Machine-learning estimates for real and hypothetical materials (not calculations)

Formula	Symmetry	Method	Remark	Result
Sc6Be3SnGe2	Fm-3m	ML-r2SCAN+rVV10	-	N(EF) 0.508 per eV per atom
Pm-3m CoAl(110) on an I41/amd Mg2NF(001) substrate	-	ML-r2SCAN+rVV10	-	interface dipole 2.00 eV
MgIn	Pm-3m	ML-DFT (r2SCAN)	-	vibrational free energy at 100 K 14.5 meV per atom
VPd3 on AlGaN2(000-1)	-	ML-r2SCAN with HSE06 band edges	this method failed a lab check	p-type Schottky barrier height 1.99 eV
SrCa2P2	P-3m1	ML-r2SCAN+rVV10	-	cv at 298 K 0.508 kJ/(kg K)
CoRuP2	Pmc21	ML-DFT (r2SCAN)	-	interband contribution to ε2 at 3 eV 14.4
VRu3Ir	P21/m	ML-DFT (r2SCAN)	-	spin polarization P at the Fermi energy 4 %
NiZn2Ga6	R3	ML-DFT (r2SCAN)	-	mass density 6.78 g/cm^3
R-3m Sb(0001) on a Pm-3m BaSnO3(100) substrate	-	ML-r2SCAN+rVV10	-	closest atomic contact across the interface 2.42 Å
La2Zn2FeRuRh5	P4/m	ML-DFT (r2SCAN)	-	net spin moment 0.039 μB per atom
Li2GaAlSe4	I-42m	ML-DFT (r2SCAN)	-	highest polar LO phonon frequency 423 cm⁻¹
Ag2GaBSe4	I-4	ML-HSE06, of the electrons alone, at long wavelengths	-	refr. index 2.68